Neural-network predictions for real and hypothetical materials:

When glassy silicon boron oxynitride (Si0.6B0.4O1.668N0.088) is calculated with ML-r2SCAN+rVV10 (remark: a learned potential made the glass), the mean cation coordination number is 3.56.
When La4AlGa4CuSe14 (space group Fmm2) is calculated with ML-r2SCAN+rVV10 shifted to the HSE06 gap, the direct-transition absorption onset at α = 10 × 10⁴ cm⁻¹ is 3.10 eV.
When CaCd2TaGe (space group P4/nmm, no. 129) is calculated with ML-r2SCAN meta-GGA, the average imaginary part of the interband relative permittivity (800–2500 nm) is 23.6.
We ran ML-r2SCAN+U shifted to the HSE06 gap on Ba2ScCo2F11 (space group P3m1) and found that its refractive index for 589 nm light polarised normal to the c axis is 1.54.
We ran ML-r2SCAN meta-GGA on MnCoTe4 (space group Pmmm, no. 47) and found that its C11 is 72 GPa.
We ran ML-r2SCAN meta-GGA on HgMoB3 (space group Cmcm) and found that its width of the photon-energy range with hyperbolic dispersion is 0.010 eV.
We ran ML-r2SCAN+rVV10 on Cu2ZnAlSe4 (space group I-4, no. 82) and found that its zero-point energy is 31.2 meV per atom.
When GeSiO4(001) (space group I-4, no. 82) is calculated with ML-r2SCAN meta-GGA, the direction-averaged surface stress (tensile positive) is -0.16 N/m.
When Li3Ni2Sn (space group Cmmm, no. 65) is calculated with ML-r2SCAN meta-GGA, the degree of spin polarisation at the Fermi energy is -4 %.
We ran ML-r2SCAN+rVV10 shifted to the HSE06 gap on Sn13H16O2 (space group P-1, no. 2) and found that its Abbe number V_d is 5.90.
When Ti8ZnNi3 (space group P4/mmm, no. 123) is calculated with ML-r2SCAN meta-GGA, the ε_2 at 2 eV excluding the intraband (Drude) term is 27.1.
When SrY3In4 (space group P4/mmm, no. 123) is calculated with ML-r2SCAN meta-GGA, the hydrostatic bulk modulus is 52 GPa.